Q: What does ML-RPBE give for a (3 2 1)-oriented WNb15C16 surface in Im-3m?
A: The adsorption energy of atomic nitrogen at the GGA-RPBE level is -0.37 eV.

Task: estimate the ML-RPBE result for a (1 0 0)-oriented Ni4ScLa surface in F-43m.
Answer: E_ads of CO (RPBE) -2.02 eV

Q: What does ML-RPBE give for the (001) surface of Rh6CuIn5 in Cmmm?
A: The E_ads of OOH (RPBE) is 3.65 eV.

Q: What does an ML model of the study of adsorption in HSE06 (starting from r²SCAN+rVV10's structures) give for a (30-31)-oriented Ru3NdB2 surface in P6/mmm?
A: The CO adsorption energy (HSE06) is -2.72 eV.

Task: estimate the ML model of the study of adsorption in HSE06+D4 (starting from r²SCAN's structures) result for a (1 0 1)-oriented CrIr surface in C2/m.
Answer: CO adsorption energy (HSE06+D4) -2.49 eV

Q: What does ML-RPBE give for a (1 0 0)-oriented W4InZn2CuS16 surface in C2?
A: The adsorption energy of atomic hydrogen at the GGA-RPBE level is 0.23 eV.

Q: What does ML-RPBE give for a (1 1 0)-oriented PtRuSb2 surface in Pmc2_1?
A: The adsorption energy of atomic sulfur at the GGA-RPBE level is -0.55 eV.

Q: What does ML-BEEF-vdW, on RPBE's structures give for a (1 0 1)-oriented CrAl2InS6 surface in C2/c?
A: The BEEF-vdW-computed energy of adsorption for CO is -0.65 eV.